formula, space group, method, n_∞
triclinic SbClF8, "P-1, no. 2", ML-r2SCAN shifted to the HSE06 gap with spin–orbit coupling, 1.524
cubic InRhVTi, "F-43m, no. 216", ML-r2SCAN shifted to the HSE06 gap, 4.42
triclinic C13H14ClNO3Se, "P-1, no. 2", ML-r2SCAN+rVV10 shifted to the HSE06 gap, 1.80
trigonal TlLuTeO6, "P312, no. 149", ML-r2SCAN shifted to the HSE06 gap, 2.01
monoclinic Np6TiLi3, "P2_1/c, no. 14", ML-r2SCAN+U+rVV10 shifted to the HSE06 gap, 4.50
tetragonal MgLiNa4Br5Cl2, "P-4, no. 81", ML-r2SCAN shifted to the HSE06 gap, 1.68
monoclinic BeRbKCl4, "Pc, no. 7", ML-r2SCAN+rVV10 shifted to the HSE06 gap, 1.61
cubic ordered Rb0.5Na2.25Li0.25GdBr1.5Cl4.5, "Fm-3m, no. 225", ML-r2SCAN+rVV10 shifted to the HSE06 gap, 1.62
orthorhombic TaLaCa2N4, "Pmn2_1, no. 31", ML-r2SCAN shifted to the HSE06 gap, 2.31
trigonal Mo2AgRb3O8, "P-3m1, no. 164", ML-r2SCAN shifted to the HSE06 gap, 1.84
cubic Tl2SBr6, "Fm-3m, no. 225", ML-r2SCAN+rVV10 shifted to the HSE06 gap, 2.58
monoclinic Cd2BaK2Te4, "C2/m, no. 12", ML-r2SCAN shifted to the HSE06 gap, 2.42